Output of a DFT surrogate for possibly hypothetical materials (not first-principles results):

Formula	Symmetry	Method	Imaginary dielectric function ε_2 (interband only) at 3 eV
ScN2Ga3	P6/mmm	ML-r2SCAN	8.6
Li3La4MnCoIr3	P31m, No. 157	ML-r2SCAN	14.4
Pt5GeBi	P4/mmm, No. 123	ML-r2SCAN	16.8
Y3VC2N2	P63/mmc	ML-r2SCAN	6.99
Ca2GaGe2	C2/m, No. 12	ML-r2SCAN	16.8
Ba2CoPt3Ge4	P-4m2	ML-r2SCAN	7.61
Hf21Be14Co6BAu7	P4/mmm, No. 123	ML-r2SCAN	14.8
SiRuIn2	Cmcm, No. 63	ML-r2SCAN	20.7
Rh2Al2Si	P-3m1, No. 164	ML-r2SCAN	9.0
Ta4Mn29Cr3Co19B15	P1, No. 1	ML-r2SCAN	19.7
ZrTaNb14	Cmmm, No. 65	ML-r2SCAN	18.4
Sc3RhAg	Cmcm, No. 63	ML-r2SCAN	9.1
TiYZr2P4	P2/m, No. 10	ML-r2SCAN	10.9
YMgCu2Sn2Rh3	P4/mmm, No. 123	ML-r2SCAN	10.9
Sn6FeSb2	P4/mmm, No. 123	ML-r2SCAN	16.4
TiVMn4	R3m, No. 160	ML-r2SCAN	18.2
La2Pt3AgZn4	P-4m2, No. 115	ML-r2SCAN	10.5
NiIrP2	Pmn2_1, No. 31	ML-r2SCAN	14.3
Ca4Pt	I-42d, No. 122	ML-r2SCAN	2.66
Co5Ru	Amm2, No. 38	ML-r2SCAN	19.7
Mg8TeIn2	C2/m	ML-r2SCAN	6.54
Mg11Ni4Si6	C2/m, No. 12	ML-r2SCAN	17.2
Ba2PdAuAl6	R-3m, No. 166	ML-r2SCAN	15.1
EuAsPb2I3Br	R-3m, No. 166	ML-r²SCAN+rVV10	5.16
Hf3Mg3RhPt2	P-62m, No. 189	ML-r2SCAN	10.8
Rh3Cu2	P-3m1, No. 164	ML-r2SCAN	12.6
Ta8Ga2Fe4Ag16Sn3Mo	P-6m2, No. 187	ML-r2SCAN	14.3
La2RhAu3Al4	P-4m2	ML-r2SCAN	8.4
Co6GeB2	Immm	ML-r2SCAN	12.7
Zr2TcPd	P4/mmm, No. 123	ML-r2SCAN	17.2
Au5PdAl4	P4/mmm	ML-r2SCAN	10.0
SrCa2Mg2Ga2	R-3m, No. 166	ML-r2SCAN	9.8